Formula & Symmetry & Functional & Result \\
\hline
GdBi$_{3}$O$_{6}$ & R$\bar{3}$m & ML-r2SCAN meta-GGA & elastic constant (C44) 29.1 GPa \\
LaErO$_{3}$ & Pnma & ML-r2SCAN meta-GGA & zero point energy 50.5 meV/atom \\
Hf$_{6}$Ge$_{2}$AsTe$_{3}$ & P$\bar{4}$m2 & ML-r2SCAN meta-GGA & universal anisotropy index 0.62 \\
Zn$_{3}$Te$_{2}$Se & Cc & ML-r2SCAN+rVV10 & distance to the next conduction band 0.72 eV \\